Estimated by a model fitted to DFT

Formula & Theory & Remark & W$_{sep}$ [J m-2] \\
\hline
ScPd$_{3}$(100)/ScPO$_{4}$(110) interface & estimated r²SCAN+rVV10 & this method failed a lab check: work of separation & 1.22 \\
MgCu$_{2}$(110)/NbAu$_{2}$(11$\bar{2}$0) interface & estimated r²SCAN+rVV10 & - & 3.27 \\
Pnma CaSnO3(010) on Pnma Cs2S(001) & estimated r²SCAN+rVV10 & - & 0.66 \\
F-43m CdTe(110) on P21/m V2O5(001) & estimated r²SCAN+rVV10 & - & 0.43 \\
ThTe(100)/hexagonal Co(10$\bar{1}$1) interface & estimated r²SCAN+rVV10 & - & 4.17 \\
Tl(0001)/C-terminated Ti$_{3}$AlC(001) & estimated r²SCAN+rVV10 & this method has passed no lab check, and failed one on pairs that react & 1.5 \\
LaSn$_{3}$(110)/SrIn$_{2}$O$_{4}$(001) interface & estimated r²SCAN+rVV10 & this method failed a lab check: work of separation & 1.41 \\
I-42m Cu2CdSnS4(001) on F-43m AlAs(100) & estimated r²SCAN+rVV10 & - & 1.07 \\
YH$_{2}$(111)/MgGeP$_{2}$(110) interface & estimated r²SCAN+rVV10 & this method failed a lab check: work of separation & 1.67 \\
WC(10$\bar{1}$1)/Th$_{3}$N$_{4}$(01$\bar{1}$5) interface & estimated r²SCAN+rVV10 & this method failed a lab check: work of separation & 2.67 \\
VB$_{2}$(10$\bar{1}$1)/Ru$_{2}$Si(100) interface & estimated r²SCAN+rVV10 & - & 4.22 \\
cubic GeTe(110)/SrS(100) interface & estimated r²SCAN+rVV10 & - & 0.39 \\
La$_{2}$O$_{2}$S(0001)/ZnSe(111)A interface & estimated r²SCAN+rVV10 & - & 0.88 \\
VTc(110)/Ge$_{2}$Sb$_{2}$Te$_{5}$(0001) interface & estimated r²SCAN+rVV10 & this method failed a lab check: work of separation & 1.88 \\
hexagonal Co(10$\bar{1}$1)/Ta$_{2}$Ni(110) interface & estimated r²SCAN+rVV10 & - & 5.3 \\
Pm-3n V3Si(110) on R-3c Al2O3(01-12) & estimated r²SCAN+rVV10 & this method failed a lab check: work of separation & 2.32 \\
MnIr(110)/PdGe(111) interface & estimated r²SCAN+rVV10 & - & 3.39 \\
PdCoO$_{2}$(0001)/PdGe(011) interface & estimated r²SCAN+rVV10 & - & 3.7 \\
TiO$_{2}$(100) [P4$_{2}$/mnm]/NaH(100) interface & estimated r²SCAN+rVV10 & - & 0.38 \\
SrF$_{2}$(110)/PbF$_{2}$(110) interface & estimated r²SCAN+rVV10 & - & 1.16 \\
BaS$_{3}$(001)/Li$_{2}$AgSb(100) interface & estimated r²SCAN+rVV10 & - & 1.36 \\
P4132 Ta3Al2C(100) on I41/a CaWO4(112) & estimated r²SCAN+rVV10 & this method failed a lab check: work of separation & 1.7 \\
ScPd$_{3}$(100)/Pd$_{20}$Te$_{7}$(11$\bar{2}$0) interface & estimated r²SCAN+rVV10 & - & 3.14 \\
HfB$_{12}$(110)/NiSi(111) interface & estimated r²SCAN+rVV10 & - & 3.93 \\
Cu(111)/RbHoS$_{2}$(11$\bar{2}$0) interface & estimated r²SCAN+rVV10 & this method failed a lab check: work of separation & 1.07 \\
V(110)/YTaO$_{4}$(010) & estimated r²SCAN+rVV10 & this method failed a lab check: a work of adhesion's change between two substrates & 2.1 \\
Ca(001)/N-terminated Ti$_{3}$AlN(001) & estimated r²SCAN+rVV10 & this method has passed no lab check, and failed one on pairs that react & 1.41 \\
Zr$_{3}$AlN(021)/monoclinic BiVO$_{4}$(010) interface & estimated r²SCAN+rVV10 & this method failed a lab check: work of separation & 3.24 \\
P63/mmc La(0001) on P-62m TaN(10-10) & estimated r²SCAN+rVV10 & - & 3.41 \\
CaO$_{2}$H$_{2}$(0001)/WS$_{2}$(0001) interface & estimated r²SCAN+rVV10 & - & 0.27 \\
MoB$_{2}$(10$\bar{1}$4)/ErSb(100) interface & estimated r²SCAN+rVV10 & - & 1.83 \\
Zr$_{5}$Al$_{3}$C(10$\bar{1}$1)/FeAl$_{6}$(001) interface & estimated r²SCAN+rVV10 & - & 3.37 \\